Output of a DFT surrogate for possibly hypothetical materials (not first-principles results)

At the ML-r2SCAN+rVV10 level, SnSe5(110) surface (P2/m, No. 10) shows a surface energy σ of 0.24 J m⁻².
According to ML-r2SCAN, CoFeS3(110) surface (Cmc21, No. 36) has a surface energy σ of 0.65 J m⁻².